{"formula": "PbHfBr6", "sg": "No. 15", "xc": "ML-r2SCAN+rVV10", "m_dh* [m_e]": 4.0}
{"formula": "RbInBr6", "sg": "No. 1", "xc": "ML-r2SCAN+rVV10", "m_dh* [m_e]": 7.7}
{"formula": "CaAl4Se7", "sg": "C222", "xc": "ML-r2SCAN meta-GGA", "m_dh* [m_e]": 2.75}
{"formula": "AsO2(ClO3)", "sg": "No. 9", "xc": "ML-r2SCAN+rVV10", "m_dh* [m_e]": 11.1}
{"formula": "AcBiOSe2", "sg": "No. 129", "xc": "ML-r2SCAN+rVV10", "m_dh* [m_e]": 1.85}
{"formula": "NdCoO3", "sg": "No. 14", "xc": "ML-r2SCAN+U", "m_dh* [m_e]": 2.57}
{"formula": "AuYO2", "sg": "R-3m", "xc": "ML-r2SCAN+U", "m_dh* [m_e]": 3.36}
{"formula": "C7H8O3S", "sg": "No. 19", "xc": "ML-r2SCAN+rVV10", "m_dh* [m_e]": 9.3}
{"formula": "CsH3As4O12", "sg": "No. 1", "xc": "ML-r2SCAN meta-GGA", "m_dh* [m_e]": 15.2}
{"formula": "C5H4LiNO3Co", "sg": "P-1", "xc": "ML-r2SCAN+rVV10", "m_dh* [m_e]": 16.5}
{"formula": "HoAlTe3", "sg": "No. 8", "xc": "ML-r2SCAN+rVV10", "m_dh* [m_e]": 1.00}
{"formula": "Cu3CeS3", "sg": "No. 148", "xc": "ML-r2SCAN meta-GGA", "m_dh* [m_e]": 11.4}
{"formula": "BeCd5S6", "sg": "No. 12", "xc": "ML-HSE06+SOC", "m_dh* [m_e]": 1.83}
{"formula": "Cs4LiCuB4S3O6", "sg": "No. 1", "xc": "ML-r2SCAN+rVV10", "m_dh* [m_e]": 10.7}
{"formula": "Na3NpO4", "sg": "I4/mmm", "xc": "ML-r2SCAN meta-GGA", "m_dh* [m_e]": 11.7}
{"formula": "SrMg2Bi2", "sg": "P-3m1", "xc": "ML-HSE06+SOC", "m_dh* [m_e]": 0.372}
{"formula": "BaW2O4(AsO4)2", "sg": "No. 14", "xc": "ML-r2SCAN meta-GGA", "m_dh* [m_e]": 10.3}
{"formula": "Ir2Zn(SeO4)2(TeO3)2", "sg": "No. 2", "xc": "ML-r2SCAN meta-GGA", "m_dh* [m_e]": 6.8}
{"formula": "Ca5Ho8Mn4O21", "sg": "No. 87", "xc": "ML-r2SCAN+U", "m_dh* [m_e]": 12.4}
{"formula": "Sn2Hg2TeI3Br4", "sg": "P21/c", "xc": "ML-r2SCAN+rVV10", "m_dh* [m_e]": 2.24}
{"formula": "VN3O2Cl2", "sg": "No. 2", "xc": "ML-r2SCAN+rVV10", "m_dh* [m_e]": 8.5}
{"formula": "Be2PN3", "sg": "No. 9", "xc": "ML-r2SCAN meta-GGA", "m_dh* [m_e]": 2.17}
{"formula": "TlIrBr6", "sg": "C2/m", "xc": "ML-r2SCAN+rVV10", "m_dh* [m_e]": 4.0}
{"formula": "NaKPb2Cl6", "sg": "No. 146", "xc": "ML-r2SCAN+rVV10", "m_dh* [m_e]": 1.01}